Estimates, from a fitted model

Columns: ML-estimated energy gap [eV]; ML-estimated total thermal conductivity [W/(m K)]
Nd2TlGaSe5 | 1.8, 0.63
Gd2NiIrO6 | 0.8, 4.19
Cd3Rb2I8 | 3.2, 0.354
orthorhombic Na0.85Cs0.15NiBr3 (Pnma) | 2.6, 0.86
Mg5Y3O9F | 6.2, 3.70
CsAlIn3Br13 | 3.6, 0.401
SrVAgO4 | 2.8, 1.29
TlBi0.32Sb0.68Te2 | 0.14, 0.79
AsN0.6P0.4Ga | 1.2, 4.40
Hf0.1Zr0.9S2 | 1.8, 5.9
NaCaB3O6 | 5.9, 2.46
EuMoH5Se4N2O7 | 2.2, 1.41
RbBaBr3 | 6.3, 0.74
Al0.18In0.82As0.75Sb0.25 | 0.57, 4.08
Rb2Al2As2O9 | 5.4, 2.21
Cd0.03Hg0.97PSe3 | 1.9, 0.77
Be3Co0.04Sb1.96 | 0.68, 8.6
NaBr0.25Cl0.75 (Fm-3m) | 7.7, 3.15
BaSiAg2Se4 | 1.8, 0.469
Ag3VW3O13 | 2.6, 0.99
Be0.03Ga0.95Te0.05Sb0.97 | 0.75, 10.8
Cs3Sb2Br1.88I7.12 | 2.1, 0.272
P0.95W0.05 | 0.50, 10.5
KB0.75La0.25O2 | 5.4, 1.48